compound	theory	shortest distance across [Å]
Pm-3m ScAl3(100) on I-42m Cu2ZnGeSe4(001)	ML-r2SCAN+rVV10	2.45
CaSc2O4 (001) (Pnma) with a TbMg (110) (Pm-3m) overlayer	ML-r2SCAN+rVV10	2.13